Estimates for ideal, clean interfaces

estimated r2SCAN+rVV10 gives I-42d AgGaTe2(110) on Pnnm FeSe2(010) a separation work of 0.4 J/m^2.
estimated r2SCAN+rVV10 gives HfGe2(001) (Cmcm) on a ZrS3(001) (P2_1/m) substrate (remark: this method failed a lab check: work of separation) a separation work of 0.7 J/m^2.